Provenance: each value below was estimated by a machine-learned model emulating the named method, and none was calculated or measured. Some random noise has been added.

Turning to the CIn2V cluster in diamond cubic Si (Fd-3m), the ML-HSE06 hybrid DFT full dissociation energy (cost of separating the cluster into a vacancy and individual dopants, all neutral) amounts to 3.8 eV.
If ML-HSE06 hybrid DFT is used for a pair made of Re replacing Ge and the Hf interstitial in zinc blende SiGe (F$\bar{4}$3m, No. 216, ordered alloy structure), the resulting binding energy E$_{b}$ (neutral defects, > 0 is attractive) is 2.3 eV.
For the binding energy E_b (neutral pair from neutral constituents, > 0 is attractive) of substitutional Mg neighboring substitutional Zr (MgGe–ZrGe) in Ge, ML-HSE06 hybrid DFT yields 1.7 eV.
Applied to the P-Fe pair (PGe–FeGe) in zinc-blende Si$_{0.5}$Ge$_{0.5}$ (compositionally ordered alloy), ML-HSE06 hybrid DFT gives the binding energy (neutral defects, isolated defects minus complex) as about 1.29 eV.
Within ML-HSE06 hybrid DFT, the complex binding energy (energy cost of separating the pair) for neutral defects for the Pd_Ge–S_i complex in zincblende SiGe (an ordered alloy) comes to 1.0 eV.
Note that the ML-HSE06 hybrid DFT vacancy-dopant cluster binding energy (amount by which the neutral cluster lies below all its isolated neutral parts) for a vacant site bordered by two Mg and one In in substitutional positions in Ge is 3.6 eV.
ML-HSE06 hybrid DFT predicts the binding energy of the added interstitial for diamond cubic elemental silicon (Fd-3m) containing the Ti interstitial attached to the vacancy-centred Ge3V cluster (remark: all defects neutral) to be about 3.08 eV.
Applied to Na on Si's site next to interstitial H in zinc-blende SiGe (F-43m, an ordered alloy), ML-HSE06 hybrid DFT gives the binding energy of the complex for neutral pair from neutral constituents (energy released on pairing) as 2.16 eV.
For the incremental interstitial binding energy of the defect in silicon-I made by adding the Ta interstitial to the vacancy-centred ZnV cluster (remark: all defects neutral), ML-HSE06 hybrid DFT yields about 3.0 eV.
Entry for an indium atom occupying a silicon lattice site adjacent to a gold atom occupying a silicon lattice site (In_{Si}–Au_{Si}) in zincblende Si₀.₅Ge₀.₅ (ordered mixed crystal): ML-HSE06 hybrid DFT binding energy of the complex (neutral defects, energy cost of separating the pair) = 0.2 eV.
Modelling an extra Ta atom between lattice sites added to the vacancy-centred In4V cluster in Si-I (remark: all defects neutral) with ML-HSE06 hybrid DFT, one finds that the interstitial-to-cluster binding energy is about 0.85 eV.
The ML-HSE06 hybrid DFT value of the binding energy (positive if they attract) (between neutral defects) for a defect pair of zirconium incorporated on the germanium sublattice and the ruthenium interstitial in zinc-blende SiGe (F-43m, long-range-ordered alloy) is 1.9 eV.
Property: attachment energy (one extra neutral interstitial joining a neutral cluster, positive if bound); system: the B interstitial trapped by a vacancy whose nearest neighbours include one Zn in diamond cubic Si (Fd-3m); ML-HSE06 hybrid DFT value: 5.6 eV.
The value we adopt for the ML-HSE06 hybrid DFT association energy for neutral pair from neutral constituents (positive if bound) of In on Si's site next to interstitial Zn in diamond cubic Si (Fd-3m) is 1.4 eV.
For a system consisting of a pair made of an Y-for-Ge substitution and a Ru-for-Ge substitution in zinc-blende SiGe (F-43m, an ordered alloy), the ML-HSE06 hybrid DFT binding energy (positive if they attract) (between neutral defects) is 1.3 eV.
Turning to a pair made of tin replacing germanium and the gold interstitial (Sn_{Ge}–Au_{i}) in zinc-blende SiGe (#216, ordered arrangement of the alloy atoms), the ML-HSE06 hybrid DFT association energy (isolated defects minus complex) for neutral pair from neutral constituents amounts to about 0.20 eV.
